Neural-network predictions for known or invented materials (not calculations)

an ML model of the study of a defect (r²SCAN+rVV10, against HSE06's band edges) run on PrSF [P4/nmm], H interstitial defect (remark: further charges may be stable) finished: defect formation energy at mid-gap under the most favorable growth conditions = 1.14 eV